Machine-learning estimates for real and hypothetical materials (not first-principles results).

With ML-r²SCAN+rVV10 with HSE06 band edges, we obtain for Nd at the Na position (NdNa) in orthorhombic KNaTe (Pnma, #62) (remark: further charges may be stable; 4f levels left out) an E(0/+1) - E_VBM of 2.8 eV. Calculations on a H interstitial defect (Hᵢ) in rhombohedral MgN₂Zr (R3̄m, #166) with ML-DD-RSH-CAM (remark: further charges may be stable) yield an E(0/+1) - E_VBM of 2.2 eV. With ML-r²SCAN+rVV10 with HSE06 band edges, we obtain for a Ge-on-S antisite defect (GeS) in orthorhombic GeRbS₄Sm (P2₁2₁2₁, #19) (remark: further charges may be stable; 4f levels left out) an E(0/+1) - E_VBM of 1.7 eV. Calculations on As at the Ge position (AsGe) in tetragonal ordered MgSn₀.₅Ge₀.₅P₂ (I4̄, #82) with ML-r²SCAN with HSE06 band edges (remark: further charges may be stable) yield an E(0/+1) - E_VBM of 1.5 eV. Calculations on W at the Ta position (WTa) in orthorhombic N₃TaZn₂ (Cmc2₁, #36) with ML-DD-RSH-CAM (remark: further charges may be stable) yield an E(0/+1) - E_VBM of 3.0 eV. With ML-r²SCAN with HSE06 band edges, we obtain for interstitial Be (Beᵢ) in monoclinic Be₃MgO₄ (Cm, #8) (remark: further charges may be stable) an E(0/+1) - E_VBM of 6.0 eV. Calculations on Ce at the Lu position (CeLu) in orthorhombic Lu₂O₄Sr (Pnma, #62) with ML-r²SCAN with HSE06 band edges (remark: further charges may be stable) yield an E(0/+1) - E_VBM of 3.3 eV. With ML-r²SCAN with HSE06 band edges, we obtain for Mg at the Tm position (MgTm) in orthorhombic DyO₆Tm₃ (Ibca, #73) (remark: further charges may be stable; 4f levels left out) an E(0/+1) - E_VBM of 0.8 eV. With ML-HSE, we obtain for Tb at the Sr position (TbSr) in tetragonal MoO₆Sr₂Zn (I4/m, #87) (remark: further charges may be stable; 4f levels left out) an E(0/+1) - E_VBM of 3.1 eV. Calculations on Sn at the Zn position (SnZn) in rhombohedral F₆PdZn (R3̄, #148) with ML-HSE (remark: further charges may be stable) yield an E(0/+1) - E_VBM of 2.5 eV. With ML-r²SCAN+rVV10 with HSE06 band edges, we obtain for Zr on La's site in La2H2TeSe (P-3m1) (remark: further charges may be stable) an E(0/+1) - E_VBM of 2.0 eV. Calculations on Te at the Bi position (TeBi) in tetragonal Ba₄Bi₂O (I4mm, #107) with ML-r²SCAN+rVV10 with HSE06 band edges (remark: further charges may be stable) yield an E(0/+1) - E_VBM of 1.1 eV. With ML-HSE, we obtain for interstitial Rb (Rbᵢ) in hexagonal ordered Rb₀.₅Na₀.₅DyO₂ (P6₃/mmc, #194) (remark: further charges may be stable; 4f levels left out) an E(0/+1) - E_VBM of 5.2 eV. With ML-r²SCAN with HSE06 band edges, we obtain for a H interstitial defect (Hᵢ) in cubic RhSbSe (P2₁3, #198) (remark: further charges may be stable) an E(0/+1) - E_VBM of 1.1 eV. Calculations on Y at the Sr position (YSr) in orthorhombic CaP₂SrZn (Cmc2₁, #36) with ML-HSE (remark: further charges may be stable) yield an E(0/+1) - E_VBM of 1.0 eV. Calculations on an As vacancy (VAs) in monoclinic As₂Zn (C2/c, #15) with ML-r²SCAN with HSE06 band edges (remark: further charges may be stable) yield an E(0/+1) - E_VBM of 0.5 eV. Calculations on an O vacancy (VO) in rhombohedral Ge₃K₆Lu₂O₁₄Ru (R3̄c, #167) with ML-DD-RSH-CAM (remark: further charges may be stable) yield an E(0/+1) - E_VBM of 2.6 eV. Calculations on Mn at the Ca position (MnCa) in tetragonal ordered Sr₀.₅Ca₀.₅Se (P4/nmm, #129) with ML-r²SCAN+rVV10 with HSE06 band edges (remark: further charges may be stable) yield an E(0/+1) - E_VBM of 0.3 eV. Calculations on Nb at the Ti position (NbTi) in orthorhombic O₅TiY₂ (Pnma, #62) with ML-DD-RSH-CAM (remark: further charges may be stable) yield an E(0/+1) - E_VBM of 5.1 eV. Calculations on a H interstitial defect (Hᵢ) in orthorhombic ordered Sn₀.₇₅Ge₀.₂₅O₂ (Immm, #71) with ML-HSE (remark: further charges may be stable) yield an E(0/+1) - E_VBM of 2.9 eV. With ML-HSE, we obtain for N vacancy in Ba7SiN6 (Cm) (remark: further charges may be stable) an E(0/+1) - E_VBM of 1.6 eV. Calculations on Cl at the O position (ClO) in cubic Ge₃O₈Zn₂ (P4₃32, #212) with ML-HSE (remark: further charges may be stable) yield an E(0/+1) - E_VBM of 4.5 eV. With ML-HSE, we obtain for interstitial O (Oᵢ) in rhombohedral C₆GeMgN₄O₄ (R3, #146) (remark: further charges may be stable) an E(0/+1) - E_VBM of 0.7 eV. Calculations on F at the O position (FO) in monoclinic GeO₆Se₂ (P2₁/c, #14) with ML-r²SCAN with HSE06 band edges (remark: further charges may be stable) yield an E(0/+1) - E_VBM of 2.7 eV. Calculations on Y at the Au position (YAu) in cubic AuScSn (F4̄3m, #216) with ML-r²SCAN with HSE06 band edges (remark: further charges may be stable) yield an E(0/+1) - E_VBM of 0.1 eV. Calculations on a Bi-on-P antisite defect (BiP) in monoclinic BiCN₃PSr₃Ta (P2₁, #4) with ML-HSE (remark: further charges may be stable) yield an E(0/+1) - E_VBM of 0.1 eV. With ML-HSE, we obtain for Cl at the O position (ClO) in tetragonal FOTb (P4/nmm, #129) (remark: further charges may be stable; 4f levels left out) an E(0/+1) - E_VBM of 5.9 eV. Calculations on interstitial Sn (Snᵢ) in trigonal O₆RaSn₂ (P3̄1m, #162) with ML-HSE (remark: further charges may be stable) yield an E(0/+1) - E_VBM of 3.3 eV. With ML-DD-RSH-CAM, we obtain for a Se vacancy (VSe) in monoclinic BaFSe (C2/m, #12) (remark: further charges may be stable) an E(0/+1) - E_VBM of 0.9 eV. With ML-r²SCAN+rVV10 with HSE06 band edges, we obtain for interstitial Mg (Mgᵢ) in tetragonal As₂MgSn (I4̄2d, #122) (remark: further charges may be stable) an E(0/+1) - E_VBM of 1.3 eV. With ML-DD-RSH-CAM, we obtain for a Te-on-B antisite defect (TeB) in monoclinic B₂SrTe₄ (P2₁/c, #14) (remark: further charges may be stable) an E(0/+1) - E_VBM of 0.6 eV.